Surrogate-model predictions

Task: estimate the estimated r2SCAN+rVV10 result for Sc(0001) on Ti-ended PbTiO3(100) (tetragonal perovskite structure) (remark: this method failed a lab check: a work of adhesion's change between two substrates).
Answer: interfacial work of separation 3.04 J/m2

Q: What does estimated r2SCAN+rVV10 give for cubic NaCl(110) grown on perovskite YCrO3(001)?
A: The interfacial work of separation is 1.22 J/m2.

Task: estimate the estimated r2SCAN+rVV10 result for cubic YH2(111) grown on monoclinic PbTi3O7(001) (remark: this method failed a lab check: work of separation).
Answer: interfacial work of separation 2.28 J/m2

Q: What does estimated r2SCAN+rVV10 give for cubic CuI(111)B grown on cubic BaF2(111)?
A: The interfacial work of separation is 0.27 J/m2.

Q: What does estimated r2SCAN+rVV10 give for CrB-type NiB(110) grown on L12 NbRh3(100)?
A: The interfacial work of separation is 4.29 J/m2.

Q: What does estimated r2SCAN+rVV10 give for tetragonal HfH2(112) grown on half-Heusler LiAlSi(110) (remark: this method failed a lab check: work of separation)?
A: The interfacial work of separation is 1.65 J/m2.

Task: estimate the estimated r2SCAN+rVV10 result for Fm-3m DyH2(111) on P-3m1 Sb2Te(0001).
Answer: interfacial work of separation 0.99 J/m2

Task: estimate the estimated r2SCAN+rVV10 result for η′-Cu6Sn5(100) grown on cubic ScAl3(110).
Answer: interfacial work of separation 2.26 J/m2

Q: What does estimated r2SCAN+rVV10 give for C15 HfMo2(111) grown on rhombohedral MgPSe3(0001) (remark: this method failed a lab check: work of separation)?
A: The interfacial work of separation is 3.06 J/m2.

Task: estimate the estimated r2SCAN+rVV10 result for tetragonal FePt(100) grown on hexagonal ZnS(0001)A [4H polytype] (remark: this method failed a lab check: work of separation).
Answer: interfacial work of separation 1.32 J/m2

Task: estimate the estimated r2SCAN+rVV10 result for cubic AcH2(110) grown on hexagonal WSe2(0001) (remark: this method failed a lab check: work of separation).
Answer: interfacial work of separation 0.92 J/m2

Q: What does estimated r2SCAN+rVV10 give for β-Mo2N(100) grown on orthorhombic ZrGe2(021)?
A: The interfacial work of separation is 2.49 J/m2.

Task: estimate the estimated r2SCAN+rVV10 result for bcc W(110) grown on cubic YZn(111).
Answer: interfacial work of separation 3.4 J/m2

Task: estimate the estimated r2SCAN+rVV10 result for CrB-type NiB(111) grown on orthorhombic InI(010) (remark: this method failed a lab check: work of separation).
Answer: interfacial work of separation 0.67 J/m2

Task: estimate the estimated r2SCAN+rVV10 result for Im-3m Cr(111) on I41/amd GdVO4(100) (remark: this method failed a lab check: work of separation).
Answer: interfacial work of separation 2.39 J/m2

Q: What does estimated r2SCAN+rVV10 give for orthorhombic Pd3S(001) grown on hexagonal Be(10-10)?
A: The interfacial work of separation is 3.27 J/m2.

Q: What does estimated r2SCAN+rVV10 give for cubic FeRh(110) grown on C15 ScNi2(110)?
A: The interfacial work of separation is 4.05 J/m2.

Task: estimate the estimated r2SCAN+rVV10 result for tetragonal HfSiS(001) grown on cubic Li2Se(110) (remark: this method failed a lab check: work of separation).
Answer: interfacial work of separation 0.29 J/m2

Q: What does estimated r2SCAN+rVV10 give for Ruddlesden-Popper Ca3Ti2O7(110) grown on rhombohedral SrCN2(01-12)?
A: The interfacial work of separation is 0.83 J/m2.

Task: estimate the estimated r2SCAN+rVV10 result for tetragonal CuMnAs(001) grown on bcc Mo(111).
Answer: interfacial work of separation 3.88 J/m2

Task: estimate the estimated r2SCAN+rVV10 result for CsCl-type ThTe(110) grown on cubic ZnS(110) (remark: this method failed a lab check: work of separation).
Answer: interfacial work of separation 1.38 J/m2

Task: estimate the estimated r2SCAN+rVV10 result for the HfN(110)–Pb(111) interface (remark: this method has passed no lab check, and failed one on pairs that react).
Answer: interfacial work of separation 1.99 J/m2

Task: estimate the estimated r2SCAN+rVV10 result for cubic SrHg(111) grown on trigonal HfSe2(0001) (remark: this method failed a lab check: work of separation).
Answer: interfacial work of separation 1.04 J/m2

Q: What does estimated r2SCAN+rVV10 give for fcc Au(100) grown on CsCl-type TbZn(100)?
A: The interfacial work of separation is 3.36 J/m2.

Task: estimate the estimated r2SCAN+rVV10 result for orthorhombic antiperovskite Sr3SiO(010) grown on cubic Y2Ti2O7(100).
Answer: interfacial work of separation 2.32 J/m2

Task: estimate the estimated r2SCAN+rVV10 result for bcc W(100) grown on tetragonal Ni2B(101).
Answer: interfacial work of separation 5.72 J/m2

Q: What does estimated r2SCAN+rVV10 give for tetragonal Ba2Nb5O9(001) grown on tetragonal RbN3(001) (remark: this method failed a lab check: work of separation)?
A: The interfacial work of separation is 0.75 J/m2.

Q: What does estimated r2SCAN+rVV10 give for TaN(11-20) (P-6m2) grown on fcc Pb(110)?
A: The interfacial work of separation is 2.1 J/m2.

Q: What does estimated r2SCAN+rVV10 give for the B-ended ScB2(11−21)–Nb(110) interface (remark: this method has passed no lab check, and failed one on pairs that react)?
A: The interfacial work of separation is 4.94 J/m2.

Task: estimate the estimated r2SCAN+rVV10 result for cubic LaSe(100) grown on cubic FeCo(110).
Answer: interfacial work of separation 1.96 J/m2

Task: estimate the estimated r2SCAN+rVV10 result for P3112 V6C5(0001) on Fm-3m Xe(110) (remark: this method failed a lab check: work of separation).
Answer: interfacial work of separation 0.25 J/m2

Task: estimate the estimated r2SCAN+rVV10 result for Im-3m Cr(111) on I4/mcm Ta2B(101).
Answer: interfacial work of separation 4.66 J/m2